Properties predicted by machine learning for real and hypothetical materials (not first-principles results):

Hf2Cr4NiGe2B2 [#187] by ML-DFT (r2SCAN) → K0 150 GPa
bismuth calcium scandium oxide Bi2CaScO6 [#7] by ML-r²SCAN+U → hole mass 4 m_e
LiZr2In2AgTe8 [#1], neutral V_Ag, Ag-rich regime by ML-r²SCAN+rVV10 → formation enthalpy 0.7 eV
In0.1875Al0.8125As0.75P0.25/GaAs0.9375P0.0625 heterojunction, strained to GaAs (001) by ML-HSE06 + SOC (remark: this method failed a lab check) → valence-band offset (first layer minus the second layer) -0.5 eV
Dy2ErTm3 intermetallic [#15], neutral V_Er, Er-rich regime by ML-DFT (r2SCAN) → formation enthalpy 1.9 eV
In0.5Ga0.5As/In0.25Al0.75Sb heterojunction, strained to GaAs (001) by ML-HSE06 + SOC (remark: this method failed a lab check) → conduction-band offset (second layer minus the first layer) 0.3 eV
KErP2S7 [#14], O_P by ML-hybrid DFT (HSE06) (remark: further charges may be stable; 4f levels left out) → ε(1+/0) − Ev 1.5 eV
orthorhombic PtGe (001) grown on monoclinic MoTe2 (001) by ML-r²SCAN+rVV10 (remark: this method failed a lab check) → ideal work of separation 0.6 J m-2